Estimates for ideal, clean interfaces

Calculations on hexagonal SrAgP(0001) covered by MoSi2-type TaNi₂(001) with estimated r2SCAN+rVV10 (remark: this method failed a lab check: work of separation) yield a work of separation per unit area of 2.7 J m⁻². With estimated r2SCAN+rVV10, we obtain for orthorhombic La₃TaO₇(100) covered by orthorhombic ZrGe₂(001) (remark: this method failed a lab check: work of separation) a work of separation per unit area of 1.6 J m⁻². With estimated r2SCAN+rVV10, we obtain for Im-3m Ir3Ge7(100) on P4/nmm NdSF(001) (remark: this method failed a lab check: work of separation) a work of separation per unit area of 1 J m⁻². Calculations on cubic Cs₂TeBr₆(100) covered by rhombohedral Zr₃O(10-11) with estimated r2SCAN+rVV10 (remark: this method failed a lab check: work of separation) yield a work of separation per unit area of 0.9 J m⁻². Calculations on cubic Ir(111) covered by tetragonal Ir₃Si(001) with estimated r2SCAN+rVV10 yield a work of separation per unit area of 5.2 J m⁻². With estimated r2SCAN+rVV10, we obtain for Pnma BaCl2(001) on R-3m RbErS2(0001) a work of separation per unit area of 0.2 J m⁻². With estimated r2SCAN+rVV10, we obtain for orthorhombic Cr₃C₂(001) covered by orthorhombic CoB(210) a work of separation per unit area of 4.5 J m⁻². Calculations on orthorhombic IrSi(011) covered by hexagonal Ti₂GaC(0001) with estimated r2SCAN+rVV10 yield a work of separation per unit area of 4.7 J m⁻². With estimated r2SCAN+rVV10, we obtain for P-6m2 LiPd(10-11) on Pm-3m CuAu3(111) a work of separation per unit area of 2.6 J m⁻². Calculations on I4/mcm Cr5B3(101) on F-43m ZnS(100) with estimated r2SCAN+rVV10 (remark: this method failed a lab check: work of separation) yield a work of separation per unit area of 2.7 J m⁻². With estimated r2SCAN+rVV10, we obtain for L21 Co₂MnSn(110) covered by cubic LiZn(110) a work of separation per unit area of 2.9 J m⁻². Calculations on trigonal SrMg₂As₂(0001) covered by cubic BeSe(100) with estimated r2SCAN+rVV10 yield a work of separation per unit area of 1.1 J m⁻².